Estimated by a model fitted to DFT

The O_Si-Se_C complex in 4H-SiC was studied in ML-estimated HSE06, where its binding energy (positive if they attract) (O_Si(0) + Se_C(0) → O_Si–Se_C(0)) equals 3.59 eV.